ML estimates for known or invented materials.

ML-DFT-r2SCAN run on triclinic W8Sb16O47S (space group P1, no. 1) finished: shear modulus = 32.4 GPa
ML-DFT-r2SCAN run on monoclinic ordered Ti3Sn0.5Ge0.5O8 (space group C2/c, no. 15) finished: shear modulus = 103 GPa
ML-DFT-r2SCAN run on trigonal NiNb8 (space group P-31m, no. 162) finished: shear modulus = 48.8 GPa
ML-DFT-r2SCAN run on monoclinic CuZn2SeO6 (space group Pm, no. 6) finished: shear modulus = 50 GPa
ML-DFT-r2SCAN run on tetragonal AgNi14ScTh16N32 (space group I4, no. 79) finished: shear modulus = 88 GPa
ML-DFT-r2SCAN run on trigonal Ba2MgN2 (space group P3m1, no. 156) finished: shear modulus = 17.1 GPa
ML-r2SCAN+rVV10 run on Mg4SSe3 (space group P3m1) finished: shear modulus = 17.3 GPa
ML-DFT-r2SCAN run on rhombohedral YHf2CeO4 (space group R-3m, no. 166) finished: shear modulus = 96 GPa
ML-DFT-r2SCAN run on rhombohedral Al8NSe3S3 (space group R-3m, no. 166) finished: shear modulus = 22.0 GPa
ML-DFT-r2SCAN run on NdFe2Al (space group Pmma) finished: shear modulus = 46.4 GPa
ML-r2SCAN+rVV10 run on Hg8Cd3PtSe8S4 (space group Cm) finished: shear modulus = 11.7 GPa
ML-DFT-r2SCAN run on tetragonal Mn2TiGa (space group P4/mmm, no. 123) finished: shear modulus = 67 GPa